A fitted model's guesses for materials that may not exist (not calculations).

- amorphous B–C (66 at.% B and 34 at.% C, mass density 1.868 g cm⁻³): ML-r2SCAN+rVV10 (remark: a learned potential made the glass) ΔE_f 0.4 eV/atom
- amorphous Si–Sb–Te–S (24 at.% Si, 9 at.% Sb, 58 at.% Te and 9 at.% S): ML-r2SCAN+rVV10 (remark: a learned potential made the glass) ΔE_f -0.1 eV/atom
- amorphous NbSiOx (Nb:Si = 66:34): ML-r2SCAN+rVV10 (remark: a learned potential made the glass) ΔE_f -2.9 eV/atom
- amorphous Ta64B29C7: ML-r2SCAN meta-GGA (remark: a learned potential made the glass) ΔE_f -0.3 eV/atom